According to ML-r2SCAN with HSE06 band edges, substitutional C on the O site in N1 Na1 O1 in P2_1/c (remark: further charges may be stable) has a (+/0) level relative to the valence band maximum of 1.4 eV. At the ML-r²SCAN level, Ga2 Ge1 Ni3 in P-6m2 shows a B0 of 154 GPa. According to ML-r²SCAN, YTiSi2P4 in P3m1 has a shear modulus G of 49 GPa. According to ML-r²SCAN, the a-SiO2/a-HfO2 interface with TiO_x interlayer (remark: a learned potential made the glass; this method failed a lab check; the HfO2 is largely crystalline) has a ΔVth of -0.09 V. At the ML-r²SCAN level, amorphous Cu72P20La8 (remark: a learned potential made the glass; the modulus is about 15% above a fully relaxed glass's) shows a Young's modulus of 82 GPa. According to ML-r2SCAN+rVV10, the (01-12) surface of RbYTe2 in R-3m (from the bulk band edges) has a VBM depth below vacuum of 4.6 eV. At the ML-r2SCAN with HSE06's shift level, AlLaOxNy glass (Al:La = 68:32, O:N = 69:31) (remark: a learned potential made the glass; this method failed a lab check) shows a predicted Tauc-plot optical bandgap of 4.2 eV. At the ML-HSE06 level, Li2ZnSnS4 in Pc shows a predicted electronic band gap of 3.4 eV. At the ML-r²SCAN level, Fr1 Li1 O3 Pb1 in P2_1/m (remark: without LO-TO splitting) shows a top zone-centre optical mode of 577 1/cm. At the ML-r2SCAN with hybrid band edges level, Tm0.9Si0.1O1.33N0.15 on 4H-SiC (remark: a learned potential made the glass; this method failed a lab check; 4f levels left out) shows a conduction band offset (CBO, Tm0.9Si0.1O1.33N0.15 minus 4H-SiC) of 0.4 eV. At the ML-r2SCAN+rVV10 with HSE06 band edges level, cubic Ag(100) on a tetragonal RuIn3(001) substrate (remark: this method failed a lab check) shows a φBn of 0.3 eV. At the ML-GGA-PBEsol level, Ga2 La1 Sn1 Ti1 in C2/m shows an E_f of -0.6 eV atom⁻¹. At the ML-HSE06 with spin–orbit coupling level, the InAs/InxGa1−xSb (x = 0.25) heterojunction, coherently strained to (001)-oriented In0.6875Al0.3125Sb (remark: this method failed a lab check) shows an Ev(InAs) - Ev(In0.25Ga0.75Sb) of -0.4 eV. At the ML-r2SCAN+U level, Cl1 Cs1 O24 Se8 V4 in I4 shows a predicted electronic band gap of 1.7 eV. At the ML-r²SCAN level, Ca1 Cu1 Sc1 Se3 in P2_1/m shows a static εr of 17. According to ML-r2SCAN+rVV10, CdGa2I2Br2 in C2/m has an average LTC at room temperature excluding isotope scattering, from r2SCAN Boltzmann transport calculations of 0.7 W/m·K. According to ML-r2SCAN+rVV10, hexagonal Hf2S(0001) on a tetragonal CuInTe2(110) substrate (remark: this method failed a lab check) has a work of interfacial separation of 2.5 J m-2. At the ML-r2SCAN+rVV10 with HSE06 band edges level, a Ga vacancy in Al1 Ga3 Sb4 in I-42m (at the allowed chemical potentials that minimize its formation energy) (remark: further charges may be stable) shows a formation energy with the Fermi level at midgap of 1.8 eV. At the ML-r2SCAN+rVV10 with HSE06 band edges level, the 1L Sb2Te3/IrO2(110) interface (remark: this method failed a lab check) shows a φBn of 0.1 eV. At the ML-r2SCAN with HSE06 band edges level, substitutional C on the O site in Hf3 N2 O3 in Cm (at the allowed chemical potentials that minimize its formation energy) (remark: further charges may be stable) shows a formation energy with the Fermi level at midgap of 3.2 eV. According to ML-HSE06, Bi1 La3 O36 Sr12 Ta6 Tm2 in P2_1 (remark: 4f levels left out) has a predicted electronic band gap of 4.2 eV. According to ML-r2SCAN+rVV10, Fm-3m MnSe(100) on Cmce Bi2TeO6(010) (remark: this method failed a lab check) has a work of interfacial separation of 1.5 J m-2. According to ML-r²SCAN, Al3 Hf2 Pd1 Rh2 Ti1 in Amm2 has a shear modulus G of 66 GPa. At the ML-r2SCAN, quasi-harmonic to first order level, Ge2 Os1 Y1 in P2_1 shows a direction-averaged linear expansion coefficient αL(300 K) computed with the r2SCAN functional of 8 ppm/K.